{"compound": "YInOS₂", "space_group": "P4/nmm, #129", "method": "ML-r2SCAN+rVV10 shifted to the HSE06 gap", "energy at which direct absorption first reaches 10 per micrometre [eV]": 3.40}
{"compound": "In₀.₇₅Ga₀.₂₅As₀.₄₃₇₅P₀.₅₆₂₅/CdₓMg₁₋ₓS (x = 0.5625) heterojunction, (110) orientation, at the in-plane lattice constant of Ge", "method": "ML-HSE06 + spin-orbit coupling", "predicted band gap E_g of the first layer [eV]": 1.10}
{"compound": "ZrPd3 on c-BN(110)", "method": "ML-r2SCAN with HSE06 band edges", "remark": "this method failed a lab check", "hole Schottky barrier [eV]": 2.99}
{"compound": "HfRe3Bi4", "space_group": "Pmmn", "method": "ML-r2SCAN+rVV10", "largest intraband plasma frequency [eV]": 4.18}
{"compound": "K₂Cu₄Te₄O₁₁Cl₄", "space_group": "P1̄, #2", "method": "ML-r2SCAN shifted to the HSE06 gap", "static index of refraction (electronic only)": 1.93}
{"compound": "HfTaSi2O7", "space_group": "C2", "method": "ML-r2SCAN+U and HSE06", "maximum longitudinal piezoelectric coefficient d_33* [pC/N]": 2.8}
{"compound": "YAg₃OCl₄", "space_group": "P4/nmm, #129", "method": "ML-r2SCAN", "net spin moment [μ_B/atom]": 0.000}
{"compound": "NbPt₇", "space_group": "C2/m, #12", "method": "ML-r2SCAN", "interband ε_2 at 0.75 eV": 89}